Machine-learning estimates, not calculations

crystal, method, remark, work of separation [J/m²]
C2/m Y2Si2O7(110) covered by P-6m2 TaN(10-10), ML-r2SCAN+rVV10, this method failed a lab check: work of separation, 0.97
Pm-3m ZrRh3(111) covered by Pm-3n V3Sn(110), ML-r2SCAN+rVV10, -, 5.03
Fm-3m KCl(100) covered by Pca21 HfO2(100), ML-r2SCAN+rVV10, -, 0.45
P63mc CdS(0001)B covered by R-3m RbSmSe2(0001), ML-r2SCAN+rVV10, -, 0.61
P63/mmc Ti(0001) covered by I4/mcm Nb5Ge3(110), ML-r2SCAN+rVV10, -, 4.49
P-3m1 SnSe2(0001) on P63/mmc CuScO2(10-10), ML-r2SCAN+rVV10, -, 0.37
Pm-3m Sc3InN(100) covered by Cmcm Pd3S(001), ML-r2SCAN+rVV10, -, 3.36
I4/mmm MoSi2(101) on Cmce Ga(100), ML-r2SCAN+rVV10, -, 2.06
I41/amd Mo2N(100) covered by Fm-3m NbC(100), ML-r2SCAN+rVV10, -, 2.57
P63/mmc Re(0001) covered by Pm-3n V3Sb(100), ML-r2SCAN+rVV10, -, 4.52
Pm-3m NdZn(111) on Pm-3m HoTl(111), ML-r2SCAN+rVV10, -, 2.51
Cr(110) bonded to Sr-ended SrZrO3(101), ML-r2SCAN+rVV10, this method failed a lab check: a work of adhesion's change between two substrates, 1.56